# Predictions of a model fitted to DFT for known or invented materials (not simulated directly)

crystal	space group	system	theory	VBM depth below vacuum [eV]
RbAgO	I4/mmm	(110) surface	ML-r2SCAN meta-GGA	3.35
(110)-oriented ZnMn2F6 surface	P42/mnm, no. 136	-	ML-r2SCAN meta-GGA	6.06